Estimated by a model fitted to DFT

| crystal | functional | remark | result |
|---|---|---|---|
| Ce(001) on Mo-ended Mo3Si(110) (A15 structure) | ML-estimated r2SCAN+rVV10 | this method has passed no lab check, and failed one on pairs that react | separation work 3.86 J m-2 |
| hexagonal MoSe$_2$ (0001)/trigonal CaMg$_2$As$_2$ (0001) | ML-estimated r2SCAN+rVV10 | - | ideal work of separation (W$_{sep}$) 0.43 J m-2 |
| tetragonal Pt$_3$Ge (211)/monoclinic Te$_2$O$_5$ (001) | ML-estimated r2SCAN+rVV10 | this method failed a lab check: work of separation | ideal work of separation (W$_{sep}$) 0.96 J m-2 |
| hexagonal YCuO$_2$ (10$\bar{1}$0)/orthorhombic K$_2$PtS$_2$ (001) | ML-estimated r2SCAN+rVV10 | - | ideal work of separation (W$_{sep}$) 0.36 J m-2 |